Values estimated by a neural network for known or invented materials.

At the ML-DFT-r2SCAN level, Pd solute in Al at 900 K shows a free energy of solute segregation to grain boundaries of -0.4 eV.